ML estimates for known or invented materials

Crystal  Symmetry  Case  Method  Remark  Result
TiPt2  P2/m  -  ML-r2SCAN  -  electron-phonon resistivity at 300 K 23.9 micro-ohm cm
BaPt4Ge4(100) surface  I4/m  -  ML-r2SCAN  -  vacuum work function 3.08 eV
Al0.5625In0.4375As/Ga0.25Al0.75As interface on a (110) InP substrate  -  -  ML-HSE06+SOC  this method failed a lab check  conduction-band edge of the second layer above that of the first layer 0.15 eV
LiRh3Cu4  I4/mmm  (103) surface  ML-r2SCAN  -  vacuum work function 4.33 eV
ZnSiF6  R-3  (10-14) surface, from the bulk band edges  ML-r2SCAN+U  -  ionization potential (IP) 11.03 eV
Mg3Ir2Si  Fd-3m  neutral Ir-site vacancy, Ir-rich  ML-r2SCAN  -  E_f 2.08 eV
Y4AsS2  Cmcm  (001) surface  ML-r2SCAN  -  vacuum work function 3.23 eV
K2Cu3O4  C2/m  -  ML-r2SCAN+U and HSE06  -  static dielectric constant 7.4
Co2Sb  I4/mmm  (103) surface  ML-RPBE  -  DFT-RPBE CO adsorption energy -1.42 eV
Ca4CuAl2Si3O14  P1  -  ML-r2SCAN  -  static dielectric constant 10.1
double perovskite strontium magnesium tungstate  I4/m  Al substituting for Mg  ML-r2SCAN with HSE06 band edges  further charges may be stable  (0/+) level relative to the valence band maximum 3.94 eV
NaLiHfN2  P3m1  (11-20) surface  ML-r2SCAN  -  γ_surf 1.25 J/m²
Ru6Al2O  P-3m1  -  ML-r2SCAN  -  heat of formation -0.43 eV/atom
LaPt35  P-6m2  -  ML-LDA  -  predicted bandgap energy 0.00 eV
Ca2IrSi  P21/m  -  ML-r2SCAN  -  predicted bandgap energy 0.00 eV
LaRuHg(010) surface  Cmcm  -  ML-r2SCAN  -  γ_surf 0.73 J/m²
CdCu4O5  I-4m2  N substituting for Cu  ML-HSE06  further charges may be stable  (0/+) level relative to the valence band maximum 0.88 eV
P-3m1 Pr2O3(0001) on Ia-3 Y2O3(110)  -  -  ML-r2SCAN+rVV10 with HSE06 band edges  4f levels left out  valence-band edge of the film above that of the substrate 0.42 eV
Na2RaMo2O8  C2/c  -  ML-HSE06  -  predicted bandgap energy 5.87 eV
Li2Ca2(SeO4)3  P-3m1  -  ML-r2SCAN  -  electron effective mass m* 0.66 m0
Ag6P9PdAu11(4-3-11) surface  R3  -  ML-r2SCAN+D4  -  γ_surf 0.71 J/m²
YCo on top of HfO2  -  -  ML-r2SCAN  a learned potential made the glass  W_sep (unrelaxed) 3.15 J/m²
BiSnO2Br  Cmcm  -  ML-r2SCAN+rVV10  -  heat of formation -1.35 eV/atom
W3Ta on top of HfSiO4, with 2 O/nm² at the interface  -  -  ML-r2SCAN  a learned potential made the glass; this method failed a lab check  effective workfunction Φ_eff 4.33 eV
Y2Te2S(010) surface  Fddd  -  ML-r2SCAN+rVV10  -  γ_surf 0.53 J/m²
Sr2AgInP2H2(010) surface  Pccm  -  ML-r2SCAN  -  ionization potential (IP) 3.96 eV
PbSn0.75Hf0.25O3/KNb0.5Ta0.5O3 interface on a (001) PbSn0.75Ti0.25O3 substrate  -  -  an ML model of a dielectric-dependent hybrid+SOC  this method failed a lab check  valence-band edge of the first layer above that of the second layer 0.50 eV
Pd(001) on a polar orthorhombic hafnia-structured HfO2(100) substrate  -  -  ML-r2SCAN+rVV10 with HSE06 band edges  -  n-type barrier height 2.47 eV
RbHoO2(10-11) on CaZrO3(001)  -  -  ML-r2SCAN+rVV10 with HSE06 band edges  4f levels left out  valence-band edge of the film above that of the substrate 0.35 eV
crystalline AgIr on top of ZrO2  -  -  ML-r2SCAN  a learned potential made the glass; this method failed a lab check  effective workfunction Φ_eff 4.53 eV
AlSb0.8125As0.1875/In0.0625Ga0.9375As0.3125Sb0.6875 interface on a (001) In0.6875Ga0.3125As substrate  -  -  ML-HSE06+SOC  this method failed a lab check  conduction-band edge of the second layer above that of the first layer -0.44 eV
NdAuTe(001) surface  P4/nmm  -  ML-r2SCAN  -  ΔE_CH3* (r2SCAN) 1.24 eV